Estimated by a model fitted to DFT

ML-HSE06 run on monoclinic HfO2, Mn_Hf-Ta_Hf pair finished: neutral complex dissociation energy = 3.01 eV